{"formula": "SiSbS3", "sg": "R-3", "case": "Sb and S on each other's sites, charge: 0", "xc": "ML-r2SCAN+rVV10", "swap energy ΔE_swap for two nearby atoms [eV]": 2.26}
{"formula": "a-SiO2/a-HfO2 interface with Sm–Sc oxide interlayer (cation ratio 75:25)", "xc": "ML-DFT-r2SCAN", "remark": "a learned potential made the glass; this method failed a lab check; the HfO2 is largely crystalline", "threshold voltage shift [V]": -0.424}
{"formula": "monoclinic Ba2CrO5", "sg": "C2/m", "case": "Na atom occupying a Ba lattice site", "xc": "an ML model of the study of a defect (r2SCAN, against HSE06's band edges)", "remark": "further charges may be stable", "defect formation energy at mid-gap under the most favorable growth conditions [eV]": 1.02}
{"formula": "AlIr on ZrO2, interfacial oxygen 2 nm⁻²", "xc": "ML-DFT-r2SCAN", "remark": "a learned potential made the glass", "work of separation W_sep without relaxation [J/m²]": 3.73}
{"formula": "monoclinic C5Hf2Zr4", "sg": "C2/m", "xc": "ML-DFT-r2SCAN", "intrinsic resistivity at 300 K [μΩ-cm]": 20.2}
{"formula": "amorphous Zn47W32Ti14In7 oxide", "xc": "ML-r2SCAN with HSE06's shift", "remark": "a learned potential made the glass; this method failed a lab check", "estimated Tauc band gap [eV]": 4.03}
{"formula": "cubic Ca4N24Ta3Ti15", "sg": "P-43m", "case": "(331) facet", "xc": "ML-DFT-r2SCAN", "γ_surf [J/m²]": 1.57}
{"formula": "cubic SrHg(110)/cubic CdTe(110) interface", "xc": "ML-r2SCAN+rVV10 with HSE06 band edges", "remark": "this method failed a lab check", "Ec − EF at the interface [eV]": 0.16}
{"formula": "OsTe2", "sg": "Pnnm", "case": "As on Te's site", "xc": "ML-DD-RSH-CAM", "remark": "further charges may be stable", "E(0/−1) - E_VBM [eV]": 0.00}
{"formula": "orthorhombic As2BeGeSn2", "sg": "Cmc21", "xc": "ML-HSE06 with spin-orbit coupling", "estimated band-gap energy [eV]": 0.41}
{"formula": "rhombohedral SrSn2As2(0001)/cubic Gd2O3(110) interface", "xc": "ML-r2SCAN+rVV10 with HSE06 band edges", "remark": "this method failed a lab check; 4f levels left out", "Ec − EF at the interface [eV]": 2.23}
{"formula": "Zr3U12TcN16", "sg": "I4/mmm", "xc": "ML-DFT-r2SCAN", "intrinsic resistivity at 300 K [μΩ-cm]": 48}
{"formula": "monoclinic AcFeGe2O7", "sg": "P21/c", "xc": "ML-r2SCAN+U and HSE06", "static k value": 12.0}
{"formula": "orthorhombic Bi3PdSr", "sg": "Pmn21", "xc": "ML-DFT-PBEsol", "intrinsic resistivity at 300 K [μΩ-cm]": 80}
{"formula": "monoclinic GeMnO8TiZr", "sg": "P21/c", "case": "F atom occupying an O lattice site", "xc": "ML-r2SCAN with HSE06 band edges", "remark": "further charges may be stable", "E(+1/0) - E_VBM [eV]": 2.56}
{"formula": "tetragonal Co3GaIr6Ti5Zr2", "sg": "P4/mmm", "xc": "ML-DFT-r2SCAN", "heat of formation [eV/atom]": -0.78}